Approximate values: calculated results with some random noise added.

Estimated ΔE_seg (deepest site) for the In impurity in Ta at T = 450 K (approximate r²SCAN): about -0.2 eV.
For the ΔE_seg (deepest site) for the Sn impurity in Al at T = 600 K, the approximate r²SCAN value is about -0.89 eV.
This section concerns the O impurity in Rh at T = 500 K, whose ΔE_seg (deepest site) in approximate r²SCAN is about -1.6 eV.
The entry for Mg in Au at 900 K records the approximate r²SCAN ΔE_seg (deepest site) as about -0.1 eV.
With the approximate r²SCAN functional, the ΔE_seg (deepest site) for the In impurity in Mo at T = 750 K works out to about -1.0 eV.
The ΔE_seg (deepest site) obtained with approximate r²SCAN for the Te impurity in W at T = 650 K is about -2.71 eV.
Approximate r²SCAN predicts the ΔE_seg (deepest site) for the Y impurity in Mo at T = 550 K to be about -1.75 eV.
If you need the ΔE_seg (deepest site) for the Br impurity in Ru at T = 500 K, approximate r²SCAN gives -1.94 eV.
Using approximate r²SCAN, we find that the ΔE_seg (deepest site) for Pt in Co at 900 K is about -1.0 eV.
We consider Pd in Ru at 500 K, for which the approximate r²SCAN ΔE_seg (deepest site) is -0.63 eV.
Q: What is the approximate r²SCAN ΔE_seg (deepest site) for the Hg impurity in Mo at T = 650 K? A: about -1.6 eV.
This section concerns the In impurity in Cu at T = 650 K, whose ΔE_seg (deepest site) in approximate r²SCAN is -1.10 eV.
Within approximate r²SCAN, the ΔE_seg (deepest site) for the F impurity in Pd at T = 700 K comes to about -1.13 eV.
The approximate r²SCAN value of the ΔE_seg (deepest site) for N solute in hcp Co at 700 K is about -0.4 eV.
Note on the N impurity in Pd at T = 800 K: ΔE_seg (deepest site) with approximate r²SCAN is about -0.7 eV.
Based on approximate r²SCAN, the ΔE_seg (deepest site) for the F impurity in Ti at T = 900 K is estimated at about -0.24 eV.
